{"formula": "KLiPuCl6", "sg": "P-31c, #163", "xc": "ML-r2SCAN+rVV10", "distance to the next conduction band of its spin [eV]": 0.00}
{"formula": "Cs6K3TaOs3Cl27", "sg": "R-3, #148", "xc": "ML-r2SCAN+rVV10", "distance to the next conduction band of its spin [eV]": 0.02}
{"formula": "CeSc3S6", "sg": "P21/m, #11", "xc": "ML-DFT-r2SCAN", "distance to the next conduction band of its spin [eV]": 0.26}
{"formula": "MgNi2F6", "sg": "R3, #146", "xc": "ML-r2SCAN+U", "distance to the next conduction band of its spin [eV]": 0.03}